Ca2Pt4CuSi3 (No. 115), (100) facet by ML-RPBE => DFT (RPBE) adsorption energy for O* -1.20 eV
La8MgCu2 (No. 12), (20-1) facet by an ML model of the study of adsorption in HSE06 (starting from r²SCAN's structures) => oxygen adsorption energy calculated with the HSE06 hybrid functional -3.11 eV
Ca3Pt4Ag (I4/mmm), (001) surface by ML-DFT (r2SCAN) => H2O adsorption energy (r2SCAN) -0.71 eV
NiPd (P3m1), (01-13) surface by ML-RPBE => DFT (RPBE) adsorption energy for O* 0.61 eV
Na4InFeAg2Bi8O18 (No. 11), (10-1) facet by an ML model of the study of adsorption in HSE06 (starting from r²SCAN's structures) => NH3 adsorption energy (HSE06) -0.74 eV
Hf3NbFe8 (R3m), (11-20) surface by ML-RPBE => DFT (RPBE) adsorption energy for H* -0.76 eV
Ga3Ta18Nb3Au5Cd (No. 35), (001) facet by an ML model of the study of adsorption in HSE06+D4 (starting from r²SCAN's structures) => E_ads(O) from HSE06+D4 0.54 eV
ordered InAs0.5Sb0.5 (No. 115), (112) facet by ML-RPBE => energy of adsorption of OH (GGA-RPBE) 0.43 eV
HfMg5Ti5NbC8 (P4mm), (112) surface by ML-RPBE => DFT (RPBE) adsorption energy for N* -1.89 eV
BaYAlTiO6 (No. 8), (010) facet by an ML model of the study of adsorption in HSE06 (starting from r²SCAN+rVV10's structures) => sulfur adsorption energy calculated with the HSE06 hybrid functional 0.07 eV
CoSc2Sn2S2 (No. 12), (001) facet by an ML model of the study of adsorption in HSE06 (starting from r²SCAN's structures) => hydrogen adsorption energy calculated with the HSE06 hybrid functional 0.05 eV
MoPd35Pb7S15 (No. 10), (001) facet by an ML model of the study of adsorption in HSE06 (starting from r²SCAN+rVV10's structures) => CO adsorption energy (HSE06) -0.90 eV